Machine-learning estimates, not calculations

According to ML-HSE, the F–As complex (Fᵢ–As_O) in zircon-type ZrSiO₄ has a binding energy (positive if they attract) (between neutral defects) of 2.92 eV.

At the ML-estimated HSE level, the Hf–Ga complex (Hf_La–Ga_O) in A-La₂O₃ shows a binding energy (positive if they attract) (Ga_O(+3) + Hf_La(+1) → Ga_O–Hf_La(+4)) of 0.6 eV.

At the ML-estimated HSE level, Li on Hf's site next to Sr on Hf's site in HfO2 in Pca21 shows a binding energy (positive if they attract) (between neutral defects) of 1.7 eV.

At the ML-estimated HSE level, the Mn–Al complex (Mnᵢ–Al_Ga) in ZB GaAs shows a binding energy (positive if they attract) (Al_Ga(0) + Mn_i(+2) → Al_Ga–Mn_i(+2)) of 0.07 eV.

At the ML-estimated HSE level, the Sc–Ag complex (Sc_C–Ag_C) in cubic diamond (C) shows a binding energy (positive if they attract) (Ag_C(+1) + Sc_C(+1) → Ag_C–Sc_C(+2)) of 6.04 eV.

According to ML-HSE, the Re–La complex (Re_Ga–La_Zn) in Ga1 In1 O4 Zn1 in P2/m (long-range-ordered alloy) has a binding energy (positive if they attract) (between neutral defects) of 0.18 eV.

At the surrogate HSE level, the Li–As complex (Liᵢ–As_Ge) in diamond-cubic Ge in Fd3̄m shows a binding energy (positive if they attract) (Fermi level at mid-gap) of -0.33 eV.

At the surrogate HSE level, B on Zr's site next to interstitial Be in monoclinic ZrO2 in P21/c shows a binding energy (positive if they attract) (between neutral defects) of 5.06 eV.